ML-RPBE gives the (100) surface of KLiAs2Os2O8 [C2/m] an O adsorption energy (RPBE) of 2.58 eV.
ML-BEEF-vdW, on RPBE's structures predicts that tetragonal TiFeCoSi(103) [P4/mmm] has an O adsorption energy (BEEF-vdW) of -1.82 eV.